Li2Mo2O7 (C2/c) by ML-HSE => predicted energy gap 5.13 eV
GaAs/ZnSe0.375Te0.625 on AlAs0.3125P0.6875(001) by ML-HSE06 + spin-orbit coupling (remark: this method failed a lab check) => ΔE_v (GaAs relative to ZnSe0.375Te0.625) 0.00 eV
orthorhombic CaBi4Ti4O15 by ML-r2SCAN and HSE06 => electronic dielectric constant 5.49
tetragonal CaCoFeO4 (P4/nmm, no. 129), (001) surface plane by an ML model of the study of adsorption in HSE06 (starting from r2SCAN's structures) => E_ads of OH (HSE06) 1.15 eV